Surrogate-model predictions

surrogate DFT-HSE06 predicts that a H–Mn defect pair (Hᵢ–Mnᵢ) in monoclinic hafnia has a binding energy of the complex (positive = bound) for Hᵢ⁺¹ + Mnᵢ⁺⁴ → (Hᵢ-Mnᵢ)⁺⁵ of -0.69 eV. ML-predicted DFT-HSE06 predicts that a defect pair of a Ga atom occupying a C lattice site and a vanadium atom occupying a Si lattice site in 4H-silicon carbide (space group No. 186) has a binding energy of the complex (positive = bound) for Ga_C⁺¹ + vanadium_Si⁺¹ → (Ga_C-vanadium_Si)⁺² of 0.75 eV.